TiH2CP2O6 (space group C2/m) | ML-DFT (r2SCAN) | highest zone-center longitudinal optical phonon frequency: 3143 cm-1
Ba2Au6GaGe (space group C2/m) | ML-DFT (r2SCAN) | width of the photon-energy range with hyperbolic dispersion: 0.000 eV
Fe2Te3 (space group R-3c) | ML-DFT (r2SCAN) | vibrational free energy F_vib at T = 200 K: -7.4 meV per atom
Ag2InLaS4 (space group P-43n) | ML-r2SCAN+rVV10 | average volume per atom: 23.4 Å^3/atom
Al4CoGe2La (space group R-3m) | ML-DFT (r2SCAN) | formation energy with SOC: -0.48 eV/atom
junction between In0.4375Ga0.5625As and In0.375Al0.3125Ga0.3125As, (001) orientation, at the in-plane lattice constant of InP | ML-HSE06 with spin–orbit coupling | predicted band gap Eg of the first layer: 0.63 eV
Tm6WO12 (space group R-3) | ML-DFT (r2SCAN) | speed of sound (transverse waves): 2.88 km s⁻¹
Al0.0625Ga0.9375As0.3125P0.6875/Si0.03125Ge0.96875 on In0.125Al0.875As(001) | ML-HSE06 with spin–orbit coupling | predicted band gap Eg of the second layer: 0.618 eV
BeZn3Te4 (space group Pmn21), Te on Zn's site, in the growth that favours it most | ML-r2SCAN+rVV10 with HSE06 band edges (remark: further charges may be stable) | formation energy at the VBM for charge state +1: 1.49 eV
ordered RbMnBr1.5Cl1.5 (space group P1) | ML-r2SCAN+U+rVV10 | energy difference from the first conduction band to the next with the same spin: 0.06 eV
CuNdSn3 (space group I4mm) | ML-DFT (r2SCAN) | elastic constant C44: 19.2 GPa
F6MgPbRb2 (space group Fm-3m), neutral fluorine vacancy, F-rich conditions | ML-DFT (r2SCAN) | change in total magnetic moment: 1.02 μ_B
orthorhombic Sr3P4(010)/half-Heusler ThNiSn(100) heterostructure | ML-r2SCAN+rVV10 with HSE06 band edges | electron barrier from the substrate into the film: 0.56 eV
HfSe4Ta2 (space group C2/m) | ML-DFT (r2SCAN) | magnetic moment: 0.000 μB per atom
hexagonal tungsten bronze-type AlF3, chromium at the aluminum position, Δμ at the growth limit of lowest defect ΔHf | ML-r2SCAN with HSE06 band edges (remark: further charges may be stable) | formation energy at the VBM for charge state -1: 8.37 eV
Rb6SiO8 (space group Fm-3m) | ML-DFT (r2SCAN) | h⁺ polaron binding energy: 328 meV